Estimates, from a fitted model

Columns: ML-estimated modulus of compression [GPa]; ML-estimated thermal conductivity [W/(m K)]; ML-estimated volume per atom [Å³ per atom]; ML-estimated melting point [kelvins]
VHS2 51 6.1 14.61 1129
Na2MgF4 58 4.9 12.02 1184
Al2BaGd2O7 160 2.7 12.27 2097
Nd1.8Ca3.2Ge4 57 6.7 25.5 1702
MoN2 330 56 9.72 1893
P2O2.88S0.12 16 3.1 15.72 514
MoC 350 130 10.25 2913
EuH4Ni 50 5.1 9.88 942
Al2Sm2BaO7 160 3.2 12.22 2022
BiFeS (P21/c) 75 3.5 19.07 1154
Y3ClO4 110 5.8 16.32 2399
Ag6CaSe4 57 0.30 21.9 1248
SmI6Cl9 11 0.61 34.5 457
SnAgAlNa2O5 110 2.4 12.41 1432
FeC2 230 48 8.37 1649
Tl7Cs4Sb2 15 0.41 40.2 677
Pd2In2O7 210 8 11.13 1519
Co2Ru 230 56 11.94 1708
VMgSe3 47 1.1 21.3 1264
NbPrGe3 (P63/mmc) 110 6.1 19.56 1696
CaCe0.81Y0.19O2.925 120 3.3 14.40 2139
PbHfO4 180 6.3 12.51 1878
Be2Cs3I7 11 0.50 42.7 714
Ge0.25Sb0.75 42 13 27.4 701